Estimates from a network trained on simulations for real and hypothetical materials (not simulated directly):

Q: What does ML-r2SCAN+rVV10 with HSE06 band edges give for monolayer Bi2Te3 on Ta2Se (remark: this method failed a lab check)?
A: The electron barrier is -0.73 eV.

Task: estimate the ML-r2SCAN+rVV10 with HSE06 band edges result for ML PtTe2 contacted by AuAl2 (111) (remark: this method failed a lab check).
Answer: electron barrier 0.79 eV